Estimated by a model fitted to DFT

[ML-predicted r2SCAN+rVV10] fcc Pt(111)/orthorhombic Sc2Te3(001) stack (remark: this method failed a lab check: work of separation): ideal work of separation = 1.69 J/m^2
[ML-predicted r2SCAN+rVV10] orthorhombic RuB2(110)/tetragonal K2MgH4(001) stack (remark: this method failed a lab check: work of separation): ideal work of separation = 0.76 J/m^2
[ML-predicted r2SCAN+rVV10] α-ZnAl2S4(100)/cubic BAs(100) stack: ideal work of separation = 1.71 J/m^2
[ML-predicted r2SCAN+rVV10] cubic ThN(111)/hexagonal Ti2InN(10-10) stack: ideal work of separation = 2.02 J/m^2